Surrogate-model predictions

P6/mmm TiB2(0001) on Pm-3m NdHg(111) | estimated r²SCAN+rVV10 | interface separation energy 3.74 J/m2
hexagonal Ta₂GaC(0001)/hexagonal Pt₂B(0001) junction | estimated r²SCAN+rVV10 | interface separation energy 5.33 J/m2
Fm-3m Pd(100) on P6/mmm VB2(10-12) | estimated r²SCAN+rVV10 | interface separation energy 4.61 J/m2
cubic CsF(110)/cubic CoCr₂O₄(110) junction | estimated r²SCAN+rVV10 | interface separation energy 0.89 J/m2
B2 TbMg(100)/monoclinic PbTi₃O₇(001) junction | estimated r²SCAN+rVV10 (remark: this method failed a lab check: work of separation) | interface separation energy 3.51 J/m2
P6/mmm TiB2(10-11) on P42/mnm Ti2N(210) | estimated r²SCAN+rVV10 | interface separation energy 4.1 J/m2
hexagonal C(0001)/orthorhombic RuP₂(010) junction | estimated r²SCAN+rVV10 (remark: this method failed a lab check: work of separation) | interface separation energy 0.37 J/m2
cubic SrZrO₃(100)/tetragonal MgH₂(100) junction | estimated r²SCAN+rVV10 | interface separation energy 1.12 J/m2
P21/c Co2Al9(101) on I41/amd NbBO4(100) | estimated r²SCAN+rVV10 (remark: this method failed a lab check: work of separation) | interface separation energy 1.8 J/m2
hexagonal NbB₂(10-11)/cubic Ir(110) junction | estimated r²SCAN+rVV10 | interface separation energy 4.65 J/m2
hexagonal Zr(10-10)/tetragonal Ag₂BaGeS₄(100) junction | estimated r²SCAN+rVV10 (remark: this method failed a lab check: work of separation) | interface separation energy 2.42 J/m2
cubic MgAu(110)/cubic ZnGa₂O₄(110) junction | estimated r²SCAN+rVV10 (remark: this method failed a lab check: work of separation) | interface separation energy 1.56 J/m2
CuZn(110)/caesium chloride-structured RuSi(110) interface | estimated r²SCAN+rVV10 (remark: this method has passed no lab check, and failed one on pairs that react) | work of interfacial separation per unit area 3.05 J/m2
cubic RuAl(110)/ε-GaSe(0001) junction | estimated r²SCAN+rVV10 (remark: this method failed a lab check: work of separation) | interface separation energy 0.81 J/m2
C2/m Ni3Sn4(001) on Fm-3m PbS(110) | estimated r²SCAN+rVV10 (remark: this method failed a lab check: work of separation) | interface separation energy 1.07 J/m2
Pa-3 CuS2(100) on P212121 BaSiO3(001) | estimated r²SCAN+rVV10 (remark: this method failed a lab check: work of separation) | interface separation energy 0.42 J/m2
hexagonal Ru(0001)/cubic Ba₂MgWO₆(100) junction | estimated r²SCAN+rVV10 (remark: this method failed a lab check: work of separation) | interface separation energy 1.63 J/m2
Al(001)/rutile-structured OsO₂(110) interface | estimated r²SCAN+rVV10 (remark: this method has passed no lab check, and failed one on pairs that react) | work of interfacial separation per unit area 3.09 J/m2
tetragonal TaO₂(110)/trigonal Nd₂O₂S(0001) junction | estimated r²SCAN+rVV10 (remark: this method failed a lab check: work of separation) | interface separation energy 1.32 J/m2
B₂₇-TiB(001)/cubic YbHg(111) junction | estimated r²SCAN+rVV10 | interface separation energy 2.45 J/m2
I4/mcm Hf2Ge(211) on R-3m Ge4As2Te7(0001) | estimated r²SCAN+rVV10 (remark: this method failed a lab check: work of separation) | interface separation energy 1.5 J/m2
Ni(001)/TaN-terminated TaN(10−11) (tungsten carbide type) interface | estimated r²SCAN+rVV10 (remark: this method has passed no lab check, and failed one on pairs that react) | work of interfacial separation per unit area 4.07 J/m2
rhombohedral LiCoO₂(0001)/rhombohedral KLaTe₂(0001) junction | estimated r²SCAN+rVV10 | interface separation energy 0.86 J/m2
cubic Y₂Ti₂O₇(110)/cubic CsCl(110) junction | estimated r²SCAN+rVV10 | interface separation energy 0.49 J/m2
cubic V₃Sn(100)/cubic YbHg(110) junction | estimated r²SCAN+rVV10 | interface separation energy 2.23 J/m2
P63/mmc MnAs(10-10) on P63/mmc Ti3Al(10-10) | estimated r²SCAN+rVV10 | interface separation energy 3.04 J/m2
P-4m2 AlInP2(100) [zincblende (110)] on Fm-3m Rb2PbCl6(110) | estimated r²SCAN+rVV10 | interface separation energy 1.06 J/m2
cubic TaN(100)/orthorhombic Cr₃C₂(001) junction | estimated r²SCAN+rVV10 | interface separation energy 3.64 J/m2
Pm-3m TlBr(110) on P63/mmc CaIn2P2(10-10) | estimated r²SCAN+rVV10 | interface separation energy 0.39 J/m2
tetragonal NbP(101)/δ-NbN(100) junction | estimated r²SCAN+rVV10 | interface separation energy 2.31 J/m2
Mg(0001) on TaN-ended TaN(11−21) (ε-TaN structure) | estimated r²SCAN+rVV10 (remark: this method has passed no lab check, and failed one on pairs that react) | work of interfacial separation per unit area 2.35 J/m2
Pt(111)/niobium monoxide-structured NbO(110) interface | estimated r²SCAN+rVV10 (remark: this method has passed no lab check, and failed one on pairs that react) | work of interfacial separation per unit area 3.92 J/m2